Learned estimates of DFT results for materials that may not exist (not simulated directly).

Q: What does ML-HSE06 give for amorphous SiO2–La2O3 (87 mol% SiO2, 13 mol% La2O3) (remark: a learned potential made the glass)?
A: The predicted Eg including tail states is 5.83 eV.

Task: estimate the ML-r2SCAN result for the (001) facet of monoclinic Si(TeO3)2 in P21/c (from the bulk band edges).
Answer: ionization potential (IP) 7.03 eV

Q: What does ML-r2SCAN+rVV10 give for cubic ZnS(110) on a rhombohedral CaUO4(11-20) substrate (remark: this method failed a lab check)?
A: The ideal work of separation (W_sep) is 1.00 J m⁻².

Q: What does ML-r2SCAN+rVV10 with HSE06 band edges give for a tetragonal Ca4As2O(001)/orthorhombic ScAlN2(010) [wurtzite (10-10)] heterostructure?
A: The valence band offset ΔEv (positive if lower in ScAlN2) is 1.41 eV.